Surrogate-model predictions for materials that may not exist:

formula  symmetry  case  method  remark  result
InS5Sr2Y  Cmc2_1, orthorhombic  -  ML-r2SCAN  without LO-TO splitting  highest zone-center phonon 361 cm⁻¹
(0001) CeCu2Mn3 surface  P6/mmm, hexagonal  -  ML-RPBE  -  work function 3.41 eV
NiGa/Ge(110) contact  -  -  ML-r2SCAN with HSE06 band edges  this method failed a lab check  electron barrier 0.55 eV
Y3In3TiS8  R-3m  (0001) surface  ML-r2SCAN+rVV10  -  work function 4.17 eV
F13InMn2Pd2  C2/c, monoclinic  -  ML-r2SCAN+U  without LO-TO splitting  highest zone-center phonon 589 cm⁻¹
amorphous SiO2/HfO2 interface modified by an oxide layer of 75 at.% Yb and 25 at.% Y on a cation basis  -  -  ML-r2SCAN  a learned potential made the glass; this method failed a lab check; the HfO2 is largely crystalline  threshold shift -0.297 V
(010) BeMg7N8Ni4 surface  Cm, monoclinic  from the bulk band edges  ML-r2SCAN  -  ionization energy 4.02 eV
AsIn5Zn2  Pbam, orthorhombic  -  ML-r2SCAN  -  bulk modulus 47.7 GPa
amorphous Pb59Ga18Nb11W12 oxide  -  -  ML-r2SCAN+rVV10  a learned potential made the glass  density 7.27 g/cm³
FeSe3Th  Cmcm, orthorhombic  at 300 kelvin  ML-r2SCAN  -  isotopically pure lattice thermal conductivity 1.17 W/(m K)
In0.3125Ga0.6875As/Zn0.25Cd0.75S0.8125Se0.1875 on In0.25Al0.75As(110)  -  -  ML-HSE06+SOC  this method failed a lab check  electron barrier from the first layer into the second -0.04 eV
Ca2O8TeW  P3m1, trigonal  -  ML-HSE06  -  static dielectric constant 10.4